- ZrU3VSb5Pt3 in #160: ML-HSE06 hybrid DFT predicted bandgap energy 0.06 eV
- amorphous Al46N44H10 at 2.924 g/cm³: ML-r2SCAN meta-GGA (remark: a learned potential made the glass) total dielectric constant (electronic + ionic) 8.2
- C15H16N2O5 in #4, N(C), optimal growth conditions for forming the defect: ML-r2SCAN with HSE06 band edges (remark: further charges may be stable) formation energy with the Fermi level at midgap 1.40 eV
- interface of MgSe with Cd0.875Hg0.125S on GaSb(001): ML-HSE06 + SOC (remark: this method failed a lab check) E_v(first layer) - E_v(second layer) -0.38 eV
- Mo0.7Co0.19P0.06Y0.05 metallic glass: ML-r2SCAN meta-GGA (remark: a learned potential made the glass) dens. 9.17 g/cm^3
- IrNiSrGe2 in #119: ML-r2SCAN meta-GGA ΔH_f -0.59 eV/atom
- Li4O3 in #187: ML-r2SCAN meta-GGA ΔH_f -1.64 eV/atom
- PdSbMg(130) slab in #63: ML-r2SCAN meta-GGA work function Φ 4.32 eV
- rock-salt KH(110) on top of α-SeO2(100): ML-r2SCAN+rVV10 with HSE06 band edges E_v(film) - E_v(substrate) 2.69 eV
- interface of Ga0.1875Al0.8125As with Al0.125In0.875P on InP(110): ML-HSE06 + SOC (remark: this method failed a lab check) E_c(second layer) - E_c(first layer) -0.32 eV
- MoVO3 in #148: ML-r2SCAN+U (remark: without LO-TO splitting) top zone-centre optical mode 632 cm⁻¹
- amorphous Si71B11Cu10Al8 oxide: ML-r2SCAN+rVV10 (remark: a learned potential made the glass) elastic modulus 61 GPa
- Sn4GeS2(001) slab in #139: ML-r2SCAN meta-GGA work function Φ 4.14 eV
- BiMo on top of a-ZrO2: ML-r2SCAN meta-GGA (remark: a learned potential made the glass; this method failed a lab check) gate electrode EWF 4.30 eV
- Pt2SrSb2(105) slab in #139: ML-r2SCAN meta-GGA work function Φ 3.59 eV
- VNi2/Si(100) stack, with Cl segregation: ML-r2SCAN meta-GGA energy per unit interface area 0.00 J/m2
- Zn3AgCa2As4(0001) slab in #143: ML-r2SCAN meta-GGA γ_surf 0.52 J/m2
- Sn4Tl3CsS6(100) slab in #2, from the bulk band edges: ML-HSE06 hybrid DFT valence band maximum below the vacuum level 4.48 eV
- Ga6AgCa in #123: ML-r2SCAN meta-GGA bulk modulus B_0 67 GPa
- Th6NiC4 in Cmcm: ML-r2SCAN meta-GGA ΔH_f -0.39 eV/atom
- Ni3Rb2Se4 in #70: ML-r2SCAN+rVV10 isotopically pure average lattice thermal conductivity at 300 K (r2SCAN, BTE) 1.78 W/(m K)
- Bi3ScTa12O36 in Pm, at 300 K: ML-r2SCAN+U lattice contribution to thermal conductivity in the isotopically pure limit 1.73 W/(m K)
- AgTa2BrSe3 in P3m1: ML-r2SCAN+rVV10 predicted bandgap energy 0.00 eV
- Rb3K4Fr2H9 in #2: ML-r2SCAN+rVV10 m_h* 1.47 mₑ
- EuBeSe2 in I-42d, (110) surface: ML-r2SCAN meta-GGA valence band maximum below the vacuum level 3.21 eV
- C-type Dy2O3(110) on top of cubic Mg2Sn(110): ML-r2SCAN+rVV10 with HSE06 band edges (remark: 4f levels left out) E_v(film) - E_v(substrate) -4.25 eV
- amorphous silicon aluminum calcium oxynitride (Si0.52Al0.43Ca0.05O0.565N0.78): ML-r2SCAN+rVV10 (remark: a learned potential made the glass) formation energy relative to the pure elements -1.95 eV/atom
- Sn4CN3 in #166: ML-r2SCAN meta-GGA intrinsic resistivity at 300 K 24.1 μΩ-cm
- Al4GaCu3Y2 in #115: ML-r2SCAN meta-GGA bulk modulus B_0 99 GPa
- 4H-SiC with an a-Be2Ga2O5 overlayer: ML-r2SCAN with hybrid band edges (remark: a learned potential made the glass; this method failed a lab check) conduction-edge offset (insulator relative to the semiconductor) 0.01 eV
- LaSe2 in #14, Br(Se): ML-r2SCAN+rVV10 with HSE06 band edges (remark: further charges may be stable) E(+1/0) - E_VBM 0.66 eV
- Ta2Se/single-layer h-BN contact: ML-r2SCAN+rVV10 with HSE06 band edges (remark: this method failed a lab check) n-type SBH 2.65 eV